Machine-learning estimates, not calculations

Task: estimate the ML-predicted r2SCAN+rVV10 result for P4/nmm TaMoN(001) on Cmcm ZrSi(001).
Answer: work of separation (WoS) 1.77 J/m2

Q: What does ML-predicted r2SCAN+rVV10 give for CuAu(101) on MgCO3(10−14) (calcite structure) (remark: this method failed a lab check: a work of adhesion's change between two substrates)?
A: The interfacial cleavage energy is 0.57 J/m2.

Q: What does ML-predicted r2SCAN+rVV10 give for Im-3m Ir3Ge7 (110) on top of P42/mnm V8N (100)?
A: The work of separation (WoS) is 4.31 J/m2.

Q: What does ML-predicted r2SCAN+rVV10 give for P6422 TaSi2(0001) on P-3m1 SrMg2N2(0001) (remark: this method failed a lab check: work of separation)?
A: The work of separation (WoS) is 1.74 J/m2.